Formula	Space group	Method	Width of hyperbolic range [eV]
TlCoAl9	P63/mmc, hexagonal	ML-DFT (r2SCAN)	0.000